Machine-learning estimates, not calculations

ML-predicted r2SCAN+rVV10 gives a La(111)/Mo-terminated CuAl2-type Mo2B(001) stack (remark: this method has passed no lab check, and failed one on pairs that react) a reversible work per unit area to separate the interface into two free surfaces of 3.07 J/m^2.
ML-predicted r2SCAN+rVV10 predicts that Ir(111) deposited on BiCuS2(001) (remark: this method failed a lab check: work of separation) has a work per unit area to separate the interface into two free surfaces of 2.01 J/m^2.
ML-predicted r2SCAN+rVV10 predicts that P63/mmc Sr(0001) on Cmcm CaPtO3(010) (remark: this method failed a lab check: work of separation) has a work per unit area to separate the interface into two free surfaces of 4.76 J/m^2.
ML-predicted r2SCAN+rVV10 gives MgO2H2(0001) deposited on TmOI(001) a work per unit area to separate the interface into two free surfaces of 0.19 J/m^2.
ML-predicted r2SCAN+rVV10 gives MoB2(10-14) deposited on Sc2C(0001) a work per unit area to separate the interface into two free surfaces of 3.38 J/m^2.
ML-predicted r2SCAN+rVV10 gives I4/m Nb21S8(110) on C2/m Zn2V2O7(110) (remark: this method failed a lab check: work of separation) a work per unit area to separate the interface into two free surfaces of 2.99 J/m^2.
ML-predicted r2SCAN+rVV10 gives HfW2(111) deposited on PtTe(0001) a work per unit area to separate the interface into two free surfaces of 2.76 J/m^2.
ML-predicted r2SCAN+rVV10 gives P-3m1 Ti2O(01-11) on I4/mmm In(101) a work per unit area to separate the interface into two free surfaces of 2.06 J/m^2.
ML-predicted r2SCAN+rVV10 gives Fm-3m LaSb(100) on P63/mmc WS2(0001) (remark: this method failed a lab check: work of separation) a work per unit area to separate the interface into two free surfaces of 0.39 J/m^2.
ML-predicted r2SCAN+rVV10 gives Mg(0001) deposited on MgSe2(100) (remark: this method failed a lab check: work of separation) a work per unit area to separate the interface into two free surfaces of 2.36 J/m^2.
ML-predicted r2SCAN+rVV10 gives Ti8C5(01-12) deposited on ZnIn2Te4(100) (remark: this method failed a lab check: work of separation) a work per unit area to separate the interface into two free surfaces of 1.78 J/m^2.
ML-predicted r2SCAN+rVV10 predicts that SmRh(100) deposited on MgMoO4(110) (remark: this method failed a lab check: work of separation) has a work per unit area to separate the interface into two free surfaces of 1.84 J/m^2.
ML-predicted r2SCAN+rVV10 gives Mo3Ga(100) deposited on RuAl(111) a work per unit area to separate the interface into two free surfaces of 5.62 J/m^2.
ML-predicted r2SCAN+rVV10 gives Pmmn CrSBr(001) on I4/mmm Na2HgO2(001) a work per unit area to separate the interface into two free surfaces of 0.25 J/m^2.
ML-predicted r2SCAN+rVV10 gives HfH2(101) deposited on PdCoO2(01-15) a work per unit area to separate the interface into two free surfaces of 3.27 J/m^2.
ML-predicted r2SCAN+rVV10 predicts that Sc2C(10-10) deposited on Zr2Si(001) has a work per unit area to separate the interface into two free surfaces of 2.4 J/m^2.
ML-predicted r2SCAN+rVV10 gives SrMg2Bi2(0001) deposited on BaMg2P2(0001) a work per unit area to separate the interface into two free surfaces of 0.81 J/m^2.
ML-predicted r2SCAN+rVV10 gives GeS(001) deposited on In2S3(001) a work per unit area to separate the interface into two free surfaces of 0.24 J/m^2.
ML-predicted r2SCAN+rVV10 gives Pm-3m SmRh(110) on R-3m PtCoO2(0001) a work per unit area to separate the interface into two free surfaces of 5.12 J/m^2.
ML-predicted r2SCAN+rVV10 gives V3Sn(100) deposited on YbPd(110) a work per unit area to separate the interface into two free surfaces of 2.58 J/m^2.
ML-predicted r2SCAN+rVV10 gives Pt2Si(101) deposited on Zr2InN(0001) a work per unit area to separate the interface into two free surfaces of 4.31 J/m^2.
ML-predicted r2SCAN+rVV10 predicts that a Fe(110)/MnP-type PtSi(011) stack (remark: this method has passed no lab check, and failed one on pairs that react) has a reversible work per unit area to separate the interface into two free surfaces of 3.36 J/m^2.
ML-predicted r2SCAN+rVV10 gives P-3m1 CaMg2Sb2(0001) on R-3m Ba2PCl(0001) a work per unit area to separate the interface into two free surfaces of 0.46 J/m^2.
ML-predicted r2SCAN+rVV10 gives Co2MnAl(111) deposited on Pt(110) a work per unit area to separate the interface into two free surfaces of 5.57 J/m^2.